Surrogate-model predictions

crystal, theory, work of separation [J/m²]
Fm-3m Al(100) on Pm-3m NdCd(100), estimated r2SCAN+rVV10, 2.17
tetragonal SrGa4(101)/bcc Na(100), estimated r2SCAN+rVV10, 1.29